Estimated by a model fitted to DFT

IrO2(110) grown on Ir2Si(001) | ML-estimated r2SCAN+rVV10 | interface separation energy: 2.49 J m-2
Co2B(110) grown on Ba2ZrO4(001) | ML-estimated r2SCAN+rVV10 (remark: this method failed a lab check: work of separation) | interface separation energy: 0.97 J m-2